Estimates, from a fitted model

Table. ML-estimated ε_∞.
Bi5Co2O12 is 6.9
H2Nd2NiO5 is 4.09
Al2MoO6 is 4.73
Ba2Cu(ClO)2 is 4.36
Co2Hf9N14 is 8.0
H8TaTm is 5.6
NaSe2Y is 5.3
I4Se (Pbca) is 8.1
As4KO10 is 3.08
Pb0.76SeSn0.24 is 25.9
Cd3InP3 is 11.9
MgZn2P2 (P-3m1) is 10.1
AlS2Tl is 6.0
Be2EuSb2 is 11.7
AlB4N5 is 4.17
neodymium orthoantimonate is 3.91
Zr0.93Y0.07O1.9 is 4.81
Ho0.4Rh0.6F3 (C2/m) is 2.58
Ir4O12Si3 is 5.2
NaRhS2O8 is 3.35
manganese(IV) chloride is 4.23
MgGeAs2 is 9.7
Cd2Si is 17.5
La2ZnFe2O7 is 5.1
Er0.1Bi0.9Br3 (C2/m) is 5.1
CaSr2Sb2 is 7.8
Al0.58In0.42N (P63mc) is 4.91
Zn0.89Fe0.11S is 5.5
MnTe1.5Se0.5 is 14.4
FeIn2O4 (Fd-3m) is 4.14
Cl5K3Mg is 2.44
zincblende copper monofluoride is 3.46